Within ML-HSE06 + SOC, In0.25Ga0.75As0.1875Sb0.8125/In0.0625Al0.0625Ga0.875Sb on InAs(110) (remark: this method failed a lab check) is found to have a CBO (In0.0625Al0.0625Ga0.875Sb relative to In0.25Ga0.75As0.1875Sb0.8125) of 0.3 eV.

Within ML-r2SCAN+rVV10, the (102) surface of monoclinic HfRhAl intermetallic (P21/m) is found to have a surface energy σ of 2.1 J m⁻².

Within ML-r2SCAN, largely disordered PbTa on amorphous Al2O3 (remark: a learned potential made the glass) is found to have a W_sep (unrelaxed) of 0.6 J m⁻².

4H SiC(11-20) covered by hexagonal Mg(10-10) was studied in ML-r2SCAN+rVV10 (remark: this method failed a lab check), where its separation work equals 2.2 J m⁻².

Within ML-r2SCAN+U, with HSE06's ε∞, tetragonal Ni3P2O8 (P4/mnc) is found to have a static k value of 7.

Within ML-r2SCAN, trigonal ZrNb6CuRu intermetallic (P3112) is found to have a ħω_p of 3.7 eV.

PtTe on GaN(0001) was studied in ML-r2SCAN, where its interface energy per unit area equals 1.2 J m⁻².

monoclinic Pr2MgNiO6 (praseodymium magnesium nickel oxide) (P21/c) was studied in ML-r2SCAN (remark: 4f levels left out), where its estimated bandgap equals 1.7 eV.

the ZnO(0001)–Be5Au interface was studied in ML-r2SCAN, where its interface energy per unit area equals -3.9 J m⁻².

Within ML-r2SCAN, the (20-1) surface of monoclinic Ag2PdCr2S6 (silver palladium chromium sulfide) (C2/m) (from the bulk band edges) is found to have an ionization potential (IP) of 5.8 eV.

MgO-SiO2 glass (molar ratio 85:15) was studied in ML-r2SCAN (remark: a learned potential made the glass), where its static relative permittivity εr equals 9.

Cl_O in monoclinic CuAsO4 (C2/m) was studied in ML-r2SCAN+rVV10 with HSE06 band edges (remark: further charges may be stable), where its ε(+1/0) − Ev equals 1.4 eV.

Within an ML model of a learned potential, Te52As24S15Sb9 glass is found to have a density ρ of 5.2 g/cc.

ScNi on CdTe(110) was studied in ML-r2SCAN with HSE06 band edges (remark: this method failed a lab check), where its ΦBn equals -0.1 eV.

triclinic C18H12N2O4 (P-1) was studied in ML-HSE06, where its estimated bandgap equals 3.0 eV.

Within ML-r2SCAN, triclinic NaPb2YSnSe5 (P1) is found to have an estimated bandgap of 1.1 eV.

Within ML-r2SCAN+rVV10 with HSE06 band edges, the Na(110)–SrMoO4(112) interface is found to have a ΦBn of 0.4 eV.

orthorhombic Rh2Te (rhodium telluride) (Pnma) was studied in ML-HSE06, where its estimated bandgap equals 0.0 eV.

MnSn/ZrO2 was studied in ML-r2SCAN (remark: a learned potential made the glass; this method failed a lab check), where its eWF equals 4.4 eV.

the SiGe(110)–YSe interface was studied in ML-r2SCAN with HSE06 band edges (remark: this method failed a lab check), where its ΦBn equals 0.9 eV.

Within ML-HSE06 + SOC, GaAsP (P content 50%)/Al0.9375Ga0.0625As0.625P0.375, coherently strained to (001)-oriented GaSb (remark: this method failed a lab check) is found to have a VBO (GaAs0.5P0.5 relative to Al0.9375Ga0.0625As0.625P0.375) of 0.5 eV.

Ni_Al in monoclinic Ca11Al14O32 (calcium aluminum oxide) (C2) was studied in an ML model of the study of a defect (r2SCAN, against HSE06's band edges) (remark: further charges may be stable), where its E_form (mid-gap Fermi level, growth conditions favoring the defect) equals 1.5 eV.

Within ML-r2SCAN+rVV10, neutral Va_Ag in trigonal AgCdAlSe3 (silver cadmium aluminum selenide) (P-3m1) (silver chemical potential at its upper limit) is found to have an energy of formation of 0.1 eV.

amorphous Se48Sb16S24Te12 was studied in ML-r2SCAN+D3 (remark: a learned potential made the glass), where its energy of formation equals 0.0 eV/atom.

Within ML-r2SCAN, BaSrH2PtCl2 (P-1) is found to have a modulus of elasticity in shear of 13 GPa.

Within ML-PBEsol, a tetragonal HfMg2Sc3TiCu(113) slab (P4/nmm) is found to have a WF of 3.7 eV.

Within ML-r2SCAN, the (110) surface of tetragonal Ti4NbRh5 intermetallic (P4/mmm) is found to have a surface energy σ of 2.1 J m⁻².

Cr2NbTl (P4/mmm) was studied in ML-r2SCAN, where its modulus of elasticity in shear equals 57 GPa.

Within ML-r2SCAN+rVV10, a two-layer VPS4 slab (remark: this method failed a lab check) is found to have an interfacial work of separation of 0.25 J m⁻².

Sc5Ru2As (P63/mmc) was studied in ML-r2SCAN, where its estimated bandgap equals 0.0 eV.

rhombohedral Pt3PbO8 (platinum lead oxide) (R-3m) (temperature: 300) was studied in ML-r2SCAN, where its directionally averaged lattice thermal conductivity κl at 300 K for a monoisotopic composition (Peierls–Boltzmann equation, r2SCAN) equals 41 W/(m K).

Within ML-r2SCAN+rVV10, cubic Ca3Sn5Te6O2 (P-43m) is found to have a hole mass of 0.4 mₑ.